Predictions of a model fitted to DFT

When InReO4 (Cmcm) is calculated with ML-r²SCAN, the Debye temperature θD is 236 K.
When Ga2Gd (P6_3/mmc) is calculated with ML-r²SCAN, the Debye temperature θD is 324 K.
We ran ML-r²SCAN on InPt3Ti2 (P4/mmm) and found that its Debye temperature θD is 294 K.
We ran ML-r²SCAN on AgPt2PdRu4 (R-3m) and found that its Debye temperature θD is 363 K.
We ran ML-r²SCAN+U on Ni5ZnV10O31 (Cc) and found that its Debye temperature θD is 498 K.
We ran ML-r²SCAN on SrNiGeH (R-3m) and found that its Debye temperature θD is 333 K.
We ran ML-r²SCAN on CaPtAs2O8 (P-3) and found that its Debye temperature θD is 333 K.
We ran ML-r²SCAN+U on PuRb2F6 (P-3m1) and found that its Debye temperature θD is 215 K.
We ran ML-r²SCAN on Pt3MoCo3AlCa8 (Fm-3m) and found that its Debye temperature θD is 261 K.
When InAg4Ca3 (P4/mmm) is calculated with ML-r²SCAN, the Debye temperature θD is 200 K.
When Sr2PdIn3Ga4 (P-4m2) is calculated with ML-r²SCAN, the Debye temperature θD is 198 K.
When Au3CuMg (C2/c) is calculated with ML-r²SCAN, the Debye temperature θD is 196 K.
When Co3P (tricobalt phosphide) (Pm-3n) is calculated with ML-r²SCAN, the Debye temperature θD is 538 K.
We ran ML-r²SCAN on Zn3MnTe4 (Cm) and found that its Debye temperature θD is 211 K.
When C4H6Cl2Zr2OAs (P-1) is calculated with ML-r²SCAN+rVV10, the Debye temperature θD is 248 K.
When NiMn2Ca3O9 (R-3m) is calculated with ML-r²SCAN+U, the Debye temperature θD is 621 K.